At the ML-HSE06 with spin-orbit coupling where it matters, over all directions level, MgZrN$_{2}$ (space group P6$_{3}$/mmc) shows a mean electron mass of 0.49 electron masses.